Surrogate-model predictions

surrogate DFT (r2SCAN) run on monoclinic hafnium(IV) oxide, nitrogen hopping between interstitial positions, triply positive finished: migration barrier = 1.87 eV